Estimated by a model fitted to DFT

YF3 (space group Pnma), +2 state of mobile interstitial Cd, orthorhombic by ML-predicted HSE06 => migration barrier 1.46 eV